Every entry in this file is a machine-learned estimate of what the listed functional would return, not a calculated or measured result. Some random noise has been added.

The short answer is that the estimated r2SCAN dopant segregation energy for Nb (bcc) on SiGe (001) with the N_Si substitutional defect at the interface (remark: an idealized interface) is -2.8 eV.
Estimated r2SCAN predicts the segregation energy per atom (most stable interface position minus a position inside the semiconductor) for a substitutional C atom at the plane of contact between NbGe2 and SiGe (110) (remark: an idealized interface) to be -0.8 eV.
The table lists the estimated r2SCAN dopant segregation energy (positive if the dopant prefers the semiconductor interior to every interface site) for the V3Si (A15)/Ge (001) interface with a single As atom replacing Ge (remark: an idealized interface) as about -1.9 eV.
Estimated r2SCAN interface segregation energy for an interface between MoN (rock salt) and Si (110) containing an interstitial Zn atom (remark: an idealized interface): -0.98 eV.
Note on the C interstitial at an interface site in the Os (hcp)/Si (001) stack (remark: an idealized interface): segregation energy with estimated r2SCAN is -3.1 eV.
The value we adopt for the estimated r2SCAN segregation energy of Se substituting for Si at the plane of contact between Zr5Ge3 and SiGe (110) (remark: an idealized interface) is -2.9 eV.
Modelling the O interstitial located at the Si (001)/ZrRh3 boundary (remark: an idealized interface) with estimated r2SCAN, one finds that the interfacial dopant segregation energy is -0.3 eV.
The estimated r2SCAN prediction for the segregation energy per dopant atom of Ta5Si3 on Ge (001) with a single Fe interstitial at the interface (remark: an idealized interface) is about -3.85 eV.
Note that the estimated r2SCAN bulk-to-interface segregation energy for the Sb_Si substitutional defect placed at the Zr5Te4-on-Si (001) interface (remark: an idealized interface) is -1.1 eV.
Note that the estimated r2SCAN interfacial dopant segregation energy for one Sb atom in place of a host Si atom at the interface that Si (001) forms with CaBi2 (remark: an idealized interface) is -1.8 eV.
System: Al occupying one Si site at the Pt3Pb/Si (001) interface (remark: an idealized interface); functional: estimated r2SCAN; segregation energy (minimum dopant energy over interface sites minus its energy within the semiconductor): -2.0 eV.
The segregation energy (negative when the best interface site is more stable than a site inside the semiconductor) obtained with estimated r2SCAN for Be on the Si sublattice at the PtIn2 (relaxed from COD 9009697)/Si (001) interface (remark: an idealized interface) is about -1.8 eV.
At the estimated r2SCAN level, the minimum segregation energy (interface minus semiconductor interior, at the most favourable site) for an extra Li atom between lattice sites at the interface between Er5Si3 and SiGe (001) (remark: an idealized interface) is about -1.08 eV.
